HfH₂(101) on a NbSe₂(0001) substrate by ML-r2SCAN+rVV10 (remark: this method failed a lab check) -> interface separation energy 1.6 J/m^2